Machine-learning estimates, not calculations

Calculations on AgMg(110) on TaN-ended Ta2N(10−11) (ε-Fe2N structure) with ML-estimated r2SCAN+rVV10 (remark: this method has passed no lab check, and failed one on pairs that react) yield a work of separation of 2.01 J/m².
With ML-estimated r2SCAN+rVV10, we obtain for BaAg5(11-21) deposited on SnWO4(010) (remark: this method failed a lab check: work of separation) a work of separation of 1.24 J/m².
Calculations on TiSe2(0001) deposited on LaMg3(110) with ML-estimated r2SCAN+rVV10 yield a work of separation of 1.57 J/m².
Calculations on R-3m Ba3Nb2O8(01-12) on P-3m1 SrZn2As2(10-11) with ML-estimated r2SCAN+rVV10 yield a work of separation of 0.78 J/m².
With ML-estimated r2SCAN+rVV10, we obtain for Si(100) deposited on Ba3TiS5(001) a work of separation of 1.1 J/m².
With ML-estimated r2SCAN+rVV10, we obtain for Im-3m Na(110) on Pm-3n Nb3Au(110) a work of separation of 1.39 J/m².
Calculations on Ti(0001) on MoSi2(110) (molybdenum disilicide structure) with ML-estimated r2SCAN+rVV10 (remark: this method has passed no lab check, and failed one on pairs that react) yield a work of separation of 4.61 J/m².
With ML-estimated r2SCAN+rVV10, we obtain for BaO2(001) deposited on SrMoO4(001) a work of separation of 0.72 J/m².
Calculations on P4/mbm Nb3Si2(110) on P-3m1 TiSe2(0001) with ML-estimated r2SCAN+rVV10 yield a work of separation of 1.75 J/m².
Calculations on YZn(100) deposited on CaMg2N2(10-11) with ML-estimated r2SCAN+rVV10 (remark: this method failed a lab check: work of separation) yield a work of separation of 1.64 J/m².
With ML-estimated r2SCAN+rVV10, we obtain for P63/mmc AuSn(10-10) on Fm-3m NaF(100) (remark: this method failed a lab check: work of separation) a work of separation of 0.27 J/m².
With ML-estimated r2SCAN+rVV10, we obtain for YF3(010) deposited on NdAlO3(10-14) a work of separation of 1.28 J/m².
With ML-estimated r2SCAN+rVV10, we obtain for Pm-3m MgAu(100) on I-4 Ni3P(110) a work of separation of 2.58 J/m².
With ML-estimated r2SCAN+rVV10, we obtain for NbIr3(100) deposited on Ti5Se4(110) a work of separation of 2.65 J/m².
With ML-estimated r2SCAN+rVV10, we obtain for HfTe5(010) deposited on MoSi2(110) a work of separation of 0.9 J/m².
With ML-estimated r2SCAN+rVV10, we obtain for AlB2-type YSi2(10-10) deposited on ZnCr2O4(100) (remark: this method failed a lab check: work of separation) a work of separation of 2.09 J/m².